Estimates from a network trained on simulations for known or invented materials:

ML-r²SCAN, without spin-orbit coupling, over all directions predicts that C19H15FeNO3 in P-1 has an electron effective mass of 9.3 electron masses. ML-hybrid DFT (HSE06) gives K3AgO2 in R-3c a formation energy of -0.92 eV per atom. ML-r²SCAN with HSE06 band edges gives lithium replacing calcium (Li_Ca) in Ca2TiO4 in Pnma (remark: further charges may be stable) a transition level above valence band (0/-1) of 1.42 eV. ML-r²SCAN with HSE06's shift gives amorphous Mg74Al26 oxide (remark: a learned potential made the glass; this method failed a lab check) a predicted Tauc gap of 4.46 eV.